Machine-learning estimates, not calculations

{"compound": "film of Sn (100) on B-ended MgB₂ (0001)", "method": "surrogate r²SCAN+rVV10", "remark": "this method has passed no lab check, and failed one on pairs that react", "work of separation [J/m²]": 2.3}
{"compound": "Im-3m V(110) on R-3m NaRhO2(10-14)", "method": "surrogate r²SCAN+rVV10", "remark": "this method failed a lab check: work of separation", "work of separation [J/m²]": 3.71}
{"compound": "film of rhombohedral NaInSe₂ (101̄4) on hexagonal SrP (101̄0)", "method": "surrogate r²SCAN+rVV10", "work of separation [J/m²]": 1.01}
{"compound": "P-3m1 Ba3MgNb2O9(01-11) on Fm-3m CaS(100)", "method": "surrogate r²SCAN+rVV10", "work of separation [J/m²]": 1.61}
{"compound": "Fm-3m Pd(100) on Pbca PdSe2(001)", "method": "surrogate r²SCAN+rVV10", "remark": "this method failed a lab check: work of separation", "work of separation [J/m²]": 1.81}
{"compound": "R-3c NdAlO3(11-20) on R3c BiAlO3(11-20)", "method": "surrogate r²SCAN+rVV10", "work of separation [J/m²]": 3.22}
{"compound": "I4/mmm Pt2Si(112) on Pnma Ir2Si(100)", "method": "surrogate r²SCAN+rVV10", "work of separation [J/m²]": 3.39}
{"compound": "film of trigonal Co₂AlSi₂ (0001) on cubic Rb₂Te (111)", "method": "surrogate r²SCAN+rVV10", "remark": "this method failed a lab check: work of separation", "work of separation [J/m²]": 0.42}